Estimates from a network trained on simulations:

HfAg4BiAsF8 in No. 2 by ML-r2SCAN meta-GGA => hole mass 0.9 m_e